Estimated by a model fitted to DFT

Task: estimate the estimated r2SCAN+rVV10 result for TiAl(001) [P4/mmm] on NbTe₂(101̄) [C2/m].
Answer: ideal work of separation 2.11 J/m^2

Task: estimate the estimated r2SCAN+rVV10 result for CaZn₂P₂(101̄1) [P3̄m1] on Mg₂Si(111) [Fm3̄m].
Answer: ideal work of separation 0.93 J/m^2

Q: What does estimated r2SCAN+rVV10 give for Li(111) [Im3̄m] on Dy(101̄1) [P6₃/mmc]?
A: The ideal work of separation is 1.35 J/m^2.

Q: What does estimated r2SCAN+rVV10 give for Ta₂AlC(0001) [P6₃/mmc] on CoSi₂(110) [Fm3̄m]?
A: The ideal work of separation is 5.05 J/m^2.

Task: estimate the estimated r2SCAN+rVV10 result for Ir(001) on Mo-ended MoB2(0001) (rhombohedral MoB2 structure) (remark: this method has passed no lab check, and failed one on pairs that react).
Answer: ideal work of separation 6.56 J/m^2

Q: What does estimated r2SCAN+rVV10 give for Fd-3m YPt2(100) on I41md NbP(001)?
A: The ideal work of separation is 3.62 J/m^2.

Q: What does estimated r2SCAN+rVV10 give for TiSi₂(010) [Cmcm] on AlInP₂(001) [P4̄m2] [zincblende (100)] (remark: this method failed a lab check: work of separation)?
A: The ideal work of separation is 1.85 J/m^2.

Q: What does estimated r2SCAN+rVV10 give for PaN(100) [Fm3̄m] on Zr₂Se(110) [Pnnm]?
A: The ideal work of separation is 2.69 J/m^2.

Task: estimate the estimated r2SCAN+rVV10 result for Fm-3m ZrB12(100) on Pcca BiGaO3(001) (remark: this method failed a lab check: work of separation).
Answer: ideal work of separation 1.87 J/m^2

Q: What does estimated r2SCAN+rVV10 give for Pbam Y4C5(010) on Fm-3m LaTe(100)?
A: The ideal work of separation is 1.7 J/m^2.

Q: What does estimated r2SCAN+rVV10 give for Ti₆O(0001) [P3̄1c] on Ru₄Si₃(010) [Pnma]?
A: The ideal work of separation is 5.15 J/m^2.

Task: estimate the estimated r2SCAN+rVV10 result for Lu(0001) [P6₃/mmc] on Fe₂B(101) [I4/mcm].
Answer: ideal work of separation 3.82 J/m^2

Q: What does estimated r2SCAN+rVV10 give for NbRu(110) [P4/mmm] on ZrC(100) [Fm3̄m]?
A: The ideal work of separation is 3.56 J/m^2.

Q: What does estimated r2SCAN+rVV10 give for CoGa₃(001) [P4₂/mnm] on TiPtGe(100) [F4̄3m] (remark: this method failed a lab check: work of separation)?
A: The ideal work of separation is 3.09 J/m^2.

Task: estimate the estimated r2SCAN+rVV10 result for Co(0001) [P6₃/mmc] on YCuS₂(001) [Pnma] (remark: this method failed a lab check: work of separation).
Answer: ideal work of separation 1.51 J/m^2

Task: estimate the estimated r2SCAN+rVV10 result for Ti(0001) [P6₃/mmc] on WSe₂(0001) [P6₃/mmc] (remark: this method failed a lab check: work of separation).
Answer: ideal work of separation 1.46 J/m^2

Task: estimate the estimated r2SCAN+rVV10 result for AlPO₄(0001) [P3₁21] on KErTe₂(101̄4) [R3̄m].
Answer: ideal work of separation 1.22 J/m^2

Q: What does estimated r2SCAN+rVV10 give for F-43m AlSb(110) on F-43m CdSe(110)?
A: The ideal work of separation is 1.29 J/m^2.

Q: What does estimated r2SCAN+rVV10 give for P4/mbm Nb3B2(110) on Pnma LaGaO3(001) (remark: this method failed a lab check: work of separation)?
A: The ideal work of separation is 2.84 J/m^2.

Q: What does estimated r2SCAN+rVV10 give for P6/mmm YB2(10-11) on P4mm BaTiO3(110) (remark: this method failed a lab check: work of separation)?
A: The ideal work of separation is 1.53 J/m^2.

Task: estimate the estimated r2SCAN+rVV10 result for FeAl₃Si₂(001) [Pbcn] on PrOCl(001) [P4/nmm] (remark: this method failed a lab check: work of separation).
Answer: ideal work of separation 0.64 J/m^2

Task: estimate the estimated r2SCAN+rVV10 result for Na₃P(101̄0) [P6₃/mmc] on Na₃As(0001) [P6₃/mmc].
Answer: ideal work of separation 0.71 J/m^2

Q: What does estimated r2SCAN+rVV10 give for Li(110) on Mg-ended MgB2(0001) (aluminium diboride structure) (remark: this method has passed no lab check, and failed one on pairs that react)?
A: The ideal work of separation is 1.37 J/m^2.

Q: What does estimated r2SCAN+rVV10 give for YGe(001) [Cmcm] on B₆As(011̄2) [R3̄m] (remark: this method failed a lab check: work of separation)?
A: The ideal work of separation is 2.32 J/m^2.